Machine-learning estimates (not first-principles results)

Sr5Sb3F (No. 140), Sr_{i} migration, ion charge: 2, path: the easiest | ML-HSE06 on a learned potential's paths | E_m: 0.21 eV
amorphous tantalum silicon zirconium oxide (Ta0.7Si0.18Zr0.12O2.35) | ML-r2SCAN+rVV10 (remark: a learned potential made the glass) | gravimetric density: 6.37 g/cc
PdPtSb2(10-13) surface (No. 164) | ML-r2SCAN | E_vac − E_F: 4.67 eV
amorphous Si-Ge-Al-Zn-O (cation ratio Si:Ge:Al:Zn = 79:12:5:4) | ML-r2SCAN+rVV10 (remark: a learned potential made the glass) | gravimetric density: 2.48 g/cc
amorphous indium gallium silicon oxide (In0.54Ga0.29Si0.17O1.585) | ML-r2SCAN (remark: a learned potential made the glass) | static relative permittivity: 12.5
Co2Si-type Ni2Si(210)–Pt3Sn(111) interface | ML-r2SCAN+rVV10 (remark: this method failed a lab check) | ideal work of separation (W_sep): 3.38 J/m^2
TeBeS2 (No. 122), temperature: 300 | ML-r2SCAN | direction-averaged phonon thermal conductivity of the isotopically pure crystal at 300 K from the Boltzmann transport equation with r2SCAN: 3.6 W/(m K)
largely disordered ZrPt/a-Al2O3 interface | ML-r2SCAN (remark: a learned potential made the glass) | work per unit area to separate the interface without relaxation: 3.62 J/m^2
MgCdTe2 (Pmc21), Te migration by the interstitial mechanism, path: the easiest | ML-r2SCAN+rVV10 on a learned potential's paths | E_m: 0.25 eV
Pb2(CO3)Br2 (P4/mbm) | ML-r2SCAN, quasi-harmonic to first order | α_V/3 at 300 K (r2SCAN): 22.1 ppm/K
amorphous silicon aluminum yttrium tantalum oxide (Si0.36Al0.3Y0.21Ta0.13O1.81) | an ML model of a learned potential | specific mass: 3.88 g/cc
Hf in Rh at 800 K | ML-r2SCAN | segregation free energy at grain boundaries (ΔF_seg): -0.33 eV